Estimates for ideal, clean interfaces

formula	theory	remark	result
monazite NdPO4(010) on tetragonal CaO2(001)	estimated r2SCAN+rVV10	-	work of separation per unit area 0.5 J/m^2
hexagonal Tm(10-10) on hexagonal Sr(0001)	estimated r2SCAN+rVV10	-	work of separation per unit area 1.4 J/m^2
Al3Sc(111) on ZrO2(101) (tetragonal zirconia structure)	estimated r2SCAN+rVV10	this method failed a lab check: a work of adhesion's change between two substrates	interface separation energy 1.2 J/m^2
P-6m2 WN(0001) on Pmn21 TaIrTe4(001)	estimated r2SCAN+rVV10	-	work of separation per unit area 1.6 J/m^2